# Values estimated by a neural network for materials that may not exist (not simulated directly)

ML-r²SCAN+rVV10 predicts that TlLiTeBr₆ [P2/m] has an effective mass of electrons of 1.02 m_0. ML-r2SCAN meta-GGA predicts that La₃₁InO₃₂Se₈S₁₆ [Cmm2] has a hole effective mass m_p* of 2.36 m_0. ML-r2SCAN meta-GGA gives amorphous Fe₆₀Ni₂₉B₁₁ (at.%) (remark: a learned potential made the glass) a mass density of 7.85 g/cm3. ML-r²SCAN+rVV10 predicts that Ni₂Si(101) with an Os(0001) overlayer (remark: this method failed a lab check) has a work of separation of 4.69 J/m^2.